ML estimates for materials that may not exist (not simulated directly).

Calculations on Cd0.375Mg0.625S0.25Se0.75/In0.8125Ga0.1875As0.5P0.5, coherently strained to (001)-oriented In0.375Ga0.625As with ML-HSE06 with spin–orbit coupling (remark: this method failed a lab check) yield a hole barrier from the first layer into the second of -1.27 eV.
Calculations on AlSb0.5As0.5/Al0.3125Ga0.6875As0.3125P0.6875, coherently strained to (001)-oriented InP with ML-HSE06 with spin–orbit coupling (remark: this method failed a lab check) yield a hole barrier from the first layer into the second of 0.10 eV.
Calculations on In0.1875Al0.8125Sb/Al0.5Ga0.5As0.125Sb0.875 on In0.525Ga0.475P(001) with ML-HSE06 with spin–orbit coupling (remark: this method failed a lab check) yield a hole barrier from the first layer into the second of 0.03 eV.
With ML-HSE06 with spin–orbit coupling, we obtain for AlSb/AlAs on InAs(001) (remark: this method failed a lab check) a hole barrier from the first layer into the second of 0.48 eV.
Calculations on AlAs0.5625Sb0.4375/GaSb on CdS0.125Se0.875(001) with ML-HSE06 with spin–orbit coupling (remark: this method failed a lab check) yield a hole barrier from the first layer into the second of -0.71 eV.
With ML-HSE06 with spin–orbit coupling, we obtain for In0.5625Al0.25Ga0.1875As/Ga0.0625Al0.9375Sb, coherently strained to (110)-oriented GaSb (remark: this method failed a lab check) a hole barrier from the first layer into the second of -0.28 eV.
Calculations on GaAs/Al0.4375In0.5625P, coherently strained to (110)-oriented Ge with ML-HSE06 with spin–orbit coupling (remark: this method failed a lab check) yield a hole barrier from the first layer into the second of 0.68 eV.
Calculations on In0.1875Ga0.8125As0.5P0.5/Al0.75Ga0.25As0.5P0.5, coherently strained to (001)-oriented GaAs with ML-HSE06 with spin–orbit coupling (remark: this method failed a lab check) yield a hole barrier from the first layer into the second of 0.39 eV.